a-Pb$_{0.31}$Ga$_{0.13}$Ag$_{0.12}$S$_{0.44}$ was studied in ML-r2SCAN (remark: a learned potential made the glass), where its total dielectric constant (electronic + ionic) equals 21.9.
Within ML-r2SCAN, the Cu(F) alloy at 850 K is found to have a Gibbs energy of GB segregation of -0.90 eV.
Within ML-r²SCAN on a learned potential's paths, H migration by the vacancy mechanism in Ca2H2(CN2) in P-3m1 (charge: 3, path: the easiest) is found to have a migration energy ΔE$_m$ of 0.67 eV.
monoclinic ScFe$_2$SbS$_5$ in #12 was studied in ML-r²SCAN+rVV10, where its shear elastic modulus equals 26.3 GPa.
The $\mathrm{Sn_{In}}$ defect in monoclinic InZnLiS$_3$ in #8 was studied in ML-HSE06 (remark: further charges may be stable), where its transition level ε(+/0) measured from the VBM equals 2.30 eV.
Ag3Cs3La4O9 in P21/m was studied in ML-HSE06 (remark: without LO-TO splitting), where its highest phonon wavenumber at q = 0 (without LO–TO splitting) equals 615 cm⁻¹.
Within ML-r²SCAN+rVV10, orthorhombic YTlP$_2$S$_6$ in #43 is found to have a hole eff. mass of 2.45 m_0.
Within ML-PBEsol + SOC, hexagonal Nb$_4$SiC$_2$P in #187 is found to have an intrinsic resistivity at 300 K of 24.3 μΩ cm.
cubic IrTi$_2$ (111) in #227 was studied in ML-r2SCAN, where its E$_{surf}$ equals 2.28 J m-2.
tetragonal CaSb$_4$O$_6$ (001) in #123 was studied in ML-r2SCAN, where its E$_{surf}$ equals 0.12 J m-2.
a-Al$_{0.69}$Nb$_{0.17}$La$_{0.14}$O$_{1.67}$ was studied in ML-r2SCAN (remark: a learned potential made the glass), where its total dielectric constant (electronic + ionic) equals 13.6.
Within ML-r²SCAN+rVV10, orthorhombic YLa$_5$O$_6$Te$_3$ in #44 is found to have a bulk modulus K of 74 GPa.
The $\mathrm{N_{S}}$ defect in monoclinic CuLaTeS in #14 was studied in ML-DD-RSH-CAM (remark: further charges may be stable), where its transition level ε(0/−) measured from the VBM equals 0.00 eV.
Within ML-r²SCAN with HSE06 band edges, the $\mathrm{Y_{Sr}}$ defect in cubic SrN$_2$O$_6$ in #205 (remark: further charges may be stable) is found to have a transition level ε(0/−) measured from the VBM of 5.17 eV.
Within ML-r²SCAN with HSE06 band edges, the $\mathrm{Sb_{Ti}}$ defect in hexagonal Ti$_2$PbBaO$_6$ in #186 (in the growth limit that most favours this defect) (remark: further charges may be stable) is found to have a midgap formation energy of 0.13 eV.
Within ML-r²SCAN+rVV10, rhombohedral SnNaP in #160 is found to have a predicted energy band gap of 0.94 eV.